Please note that all values here are machine-learned estimates of the indicated method's results, not actual calculations or measurements. Some random noise has been added.

Applied to TiN(001) in contact with ZrO2(100) (polar orthorhombic hafnia structure) across an interface containing 4.7 atoms of N per square nanometre (remark: this method failed a lab check: a work of adhesion's change between two substrates), surrogate r2SCAN+rVV10 gives the relaxed adhesion energy (work per area to split the interface, minimized over which surface keeps the impurity) as 2.2 J/m².
In this work, the film-substrate work of separation (including relaxation, with the impurity remaining on the surface where it is more stable) for Mo(110) on bixbyite-type Sc2O3(110) with 1/3 ML of F where the two meet (remark: this method failed a lab check: a work of adhesion's change between two substrates) at the surrogate r2SCAN+rVV10 level is 1.6 J/m2.
With the surrogate r2SCAN+rVV10 functional, the interfacial work of separation (both surfaces relaxed, impurity retained by the one that binds it more strongly) for the In(101)/RuSi(110) (caesium chloride structure) interface with C at 1.36 monolayer coverage (remark: this method has passed no lab check, and failed one on pairs that react) works out to about 0.77 J/m².
[surrogate r2SCAN] The relaxed work of separation (impurity left on the energetically preferred surface) for Mg(0001) deposited over O at a coverage of 1/3 ML on CrB-type YSi(010) (remark: not checked against measurements) is 1.5 J/m2.
Going by surrogate r2SCAN, the relaxed separation work for an interface holding an amount of F equivalent to 0.83 ML between In(101) and VSi-ended V3Si(001) (A15 structure) (remark: not checked against measurements) should be 0.77 J/m2.
Note on a film of Co(0001) on ZrO2(-111) (baddeleyite structure) with Si at a coverage of 1/2 ML at the interface (remark: not checked against measurements): impurity-modified work of separation with surrogate r2SCAN is 1.30 J/m².
Next is the Pt(111)/delafossite-type PdCoO2(01-12) boundary decorated with an amount of S equivalent to 0.47 ML (remark: this method has passed no lab check, and failed one on pairs that react), where surrogate r2SCAN+rVV10 puts the relaxed interfacial work of separation at about 0.7 J/m².
Applied to a layer of Ag(111) on a substrate of LaInO3(010) (orthorhombic perovskite structure) with N at 0.57 monolayer coverage sandwiched between them (remark: this method failed a lab check: a work of adhesion's change between two substrates), surrogate r2SCAN+rVV10 gives the impurity-modified work of separation as 0.6 J/m².
We report the surrogate r2SCAN interfacial work of separation for Cu(001) in contact with fluorite-type CaF2(111) across an interface containing 6.6 H atoms per square nanometre (remark: not checked against measurements) as 0.22 J/m2.
The value we adopt for the surrogate r2SCAN work of separation after relaxation of the RuAl(110)/WC-ended ζ-Fe2N-type W2C(110) interface after the addition of Si at 1/2 monolayer coverage (remark: not checked against measurements) is about 3.24 J/m2.
The surrogate r2SCAN+rVV10 value of the interfacial work of separation (both surfaces relaxed, impurity retained by the one that binds it more strongly) for the interface between Bi(0001) and A-type sesquioxide-type La2O3(0001) containing 5.8 atoms/nm² of B (remark: this method failed a lab check: a work of adhesion's change between two substrates) is 0.43 J/m².
If you need the relaxed adhesion energy (work per area to split the interface, minimized over which surface keeps the impurity) for a layer of W(110) on a substrate of Si-ended 312 MAX-type Ti3SiC2(0001) with N impurities at 2.5e14 cm⁻² sandwiched between them (remark: this method has passed no lab check, and failed one on pairs that react), surrogate r2SCAN+rVV10 gives about 4.2 J/m2.
The surrogate r2SCAN result for the work of separation of a film of Re(0001) on Pb-ended tetragonal perovskite-type PbTiO3(100) with 11.5 atoms of Cr per square nanometre at the interface (remark: not checked against measurements) is about 2.5 J/m².
The surrogate r2SCAN+rVV10 data give the impurity-modified work of separation for the Cr(110)/Ta-ended TaN(0001) (tungsten carbide structure) junction incorporating Cl at a dose of 6.7e14 cm^-2 (remark: this method has passed no lab check, and failed one on pairs that react) as 0.7 J/m².
